SiO2/HfO2 (amorphous, oxide dipole layer with Ce/Eu = 75/25) by ML-r2SCAN (remark: a learned potential made the glass; this method failed a lab check; the HfO2 is largely crystalline) -> Vth shift -0.47 V